Surrogate-model predictions

We ran ML-estimated r²SCAN+rVV10 on P63/mmc InGaO3(0001) on P-3m1 Ag2BaS2(0001) and found that its work of separation is 0.44 J/m².
We ran ML-estimated r²SCAN+rVV10 on cubic CaS(100) on an orthorhombic K2PtS2(001) substrate and found that its work of separation is 0.28 J/m².
We ran ML-estimated r²SCAN+rVV10 on cubic TbHg(100) on a cubic ScNiSb(100) substrate (remark: this method failed a lab check: work of separation) and found that its work of separation is 2.32 J/m².
When cubic GaAs(111)B on a tetragonal ThOS(001) substrate is calculated with ML-estimated r²SCAN+rVV10, the work of separation is 0.52 J/m².
When C40 NbGe2(10-11) on a hexagonal TaSi2(10-11) substrate is calculated with ML-estimated r²SCAN+rVV10, the work of separation is 3.72 J/m².
When tetragonal Ir3Si(001) on an orthorhombic Ni2Ge(001) substrate is calculated with ML-estimated r²SCAN+rVV10, the work of separation is 4.57 J/m².
We ran ML-estimated r²SCAN+rVV10 on P-31m Ta2N(10-10) on Fm-3m ThN(100) and found that its work of separation is 4.37 J/m².
When cubic MgAu(111) on a L12 CuAu3(100) substrate is calculated with ML-estimated r²SCAN+rVV10, the work of separation is 2.58 J/m².
We ran ML-estimated r²SCAN+rVV10 on hexagonal YCu5(10-10) on a tetragonal FePd(101) substrate and found that its work of separation is 3.06 J/m².
When cubic TaC(100) on an orthorhombic Rh2S3(100) substrate is calculated with ML-estimated r²SCAN+rVV10 (remark: this method failed a lab check: work of separation), the work of separation is 1.48 J/m².
When Pnma BaI2(101) on C2/c Ta2O5(100) is calculated with ML-estimated r²SCAN+rVV10, the work of separation is 0.48 J/m².
We ran ML-estimated r²SCAN+rVV10 on wurtz-stannite Cu2CdSiS4(010) on an orthorhombic CsCuO(110) substrate and found that its work of separation is 0.33 J/m².
We ran ML-estimated r²SCAN+rVV10 on cubic Co2MnGa(110) on a C15 NdPt2(110) substrate and found that its work of separation is 3.41 J/m².
When trigonal Li2CeP2(0001) on a rhombohedral Al2O3(11-23) substrate is calculated with ML-estimated r²SCAN+rVV10, the work of separation is 1.56 J/m².
We ran ML-estimated r²SCAN+rVV10 on MAX-phase Ti2GaN(10-10) on a tetragonal W2B(101) substrate and found that its work of separation is 2.83 J/m².
We ran ML-estimated r²SCAN+rVV10 on P213 RhSi(100) on P63/mmc ZrNi3(10-11) and found that its work of separation is 3.84 J/m².